A fitted model's guesses for known or invented materials

We ran ML-r2SCAN on Hf₁₀Ta₂Be₄SAl₈Te₄ (#12) and found that its heat of formation is -0.60 eV atom⁻¹.
When a sulfur-site vacancy in K₃Sr₂PaS₆ (#12) is calculated with ML-r²SCAN+rVV10 with HSE06 band edges (remark: further charges may be stable), the (+1/0) donor level above the valence band is 2.77 eV.
When amorphous La-doped SiO2 (4 cation % La) is calculated with ML-r²SCAN with HSE06's shift (remark: a learned potential made the glass; this method failed a lab check), the predicted Tauc optical gap is 7.11 eV.
When PbFe3(PO4)(SeO4)(OH)6 (R3m) is calculated with ML-r²SCAN+U, the predicted band gap E_g is 2.62 eV.
We ran ML-PBE0 on zirconium incorporated on the scandium sublattice in Sc₂O₃ (#206) (remark: further charges may be stable) and found that its (+1/0) donor level above the valence band is 5.48 eV.
When U₂TaPt₉ (#123) is calculated with ML-r2SCAN, the shear modulus μ is 74 GPa.
When SrFe₂SnO₆ (#146) (at 300 K) is calculated with ML-r²SCAN+U, the isotopically pure lattice thermal conductivity is 5.5 W/m-K.
When Sr5Ta4O15 (P-3c1) is calculated with ML-r²SCAN and HSE06, the ion-clamped dielectric constant is 4.01.